A fitted model's guesses for real and hypothetical materials

ML-r²SCAN+rVV10 run on ML PdSe2 on a ZrC(100) electrode finished: unrelaxed work of separation = 1.3 J/m²
ML-r²SCAN+rVV10 run on ML WS2 on a NiSi2(110) electrode finished: unrelaxed work of separation = 0.4 J/m²
ML-r²SCAN+rVV10 run on ML PdSe2 on an Ag(100) electrode finished: unrelaxed work of separation = 1.0 J/m²
ML-r²SCAN+rVV10 run on ML WSSe (S side down) on an In(101) electrode finished: unrelaxed work of separation = 0.4 J/m²
ML-r²SCAN+rVV10 run on ML BiOCl on an Os(0001) electrode finished: unrelaxed work of separation = 0.5 J/m²
ML-r²SCAN+rVV10 run on ML PtSe2 on a Sc(10-10) electrode finished: unrelaxed work of separation = 5.3 J/m²
ML-r²SCAN+rVV10 run on ML antimonene on a TiSe2 electrode finished: unrelaxed work of separation = 0.3 J/m²
ML-r²SCAN+rVV10 run on monolayer MoSe2 on Rh(111) finished: unrelaxed work of separation = 1.4 J/m²
ML-r²SCAN+rVV10 run on ML HfSe2 on an IrTe2 electrode finished: unrelaxed work of separation = 0.3 J/m²
ML-r²SCAN+rVV10 run on ML WSe2 on a NbSe2 electrode finished: unrelaxed work of separation = 0.3 J/m²
ML-r²SCAN+rVV10 run on ML BiOCl on a Sc(0001) electrode finished: unrelaxed work of separation = 5.4 J/m²
ML-r²SCAN+rVV10 run on ML MoS2 on a Mo(110) electrode finished: unrelaxed work of separation = 1.9 J/m²
ML-r²SCAN+rVV10 run on monolayer MoTe2 on Al(110) finished: unrelaxed work of separation = 0.6 J/m²
ML-r²SCAN+rVV10 run on ML GaTe on an In(101) electrode finished: unrelaxed work of separation = 0.3 J/m²
ML-r²SCAN+rVV10 run on ML SnS2 on a Pb(100) electrode finished: unrelaxed work of separation = 0.5 J/m²
ML-r²SCAN+rVV10 run on monolayer h-BN on TiN(100) finished: unrelaxed work of separation = 0.4 J/m²